None of the values below was calculated or measured; each is a machine-learned estimate of what the named method would yield. Some random noise has been added.

The ML-predicted r2SCAN prediction for the relaxed film-substrate work of separation of W(110) deposited over S at 0.17 monolayer coverage on FeSi-type RhSi(001) (remark: not checked against measurements) is 1.99 J/m2.
The ML-predicted HSE06 prediction for the neutral-state binding energy of Cu substituting for Ge next to W at a site normally held by Ge in germanium is 0.7 eV.
Within ML-predicted r2SCAN, the dopant segregation energy (positive if the dopant prefers the semiconductor interior to every interface site) for Pd (fcc) on Si(110) with the H interstitial at the interface (remark: an idealized interface) comes to -1.1 eV.
The short answer is that the ML-predicted HSE06 pair binding energy (neutral charge states, negative if unbound) for the Te monovacancy as a nearest neighbour of a single Pt atom replacing Zn in zinc-blende ZnTe is about 1.52 eV.
We consider one Cr atom in an interstitial position bound to a dopant-vacancy complex of composition B4V in silicon, for which the ML-predicted HSE06 incremental binding energy (separate cluster and interstitial minus the combined complex, all neutral) is 2.5 eV.
The ML-predicted r2SCAN data give the work of adhesion (energy per area to part the interface into relaxed surfaces, leaving the impurity where the energy is lower) for the W(110)/rock salt-type ZrN(001) interface after the addition of 3.6e14 H atoms per square centimetre (remark: not checked against measurements) as about 2.16 J/m2.
According to ML-predicted HSE06, the binding energy (energy released when two neutral defects form a neutral pair) for S on the O sublattice as a nearest neighbour of Cu at an interstitial site in bixbyite Sc2O3 equals 0.30 eV.
According to ML-predicted r2SCAN+rVV10, the relaxed work of separation (impurity left on the energetically preferred surface) for an interface holding Zr at 7.6 atoms per nm² between Ni(111) and BaF2(111) (fluorite structure) (remark: this method failed a lab check: a work of adhesion's change between two substrates) equals about 1.1 J/m2.
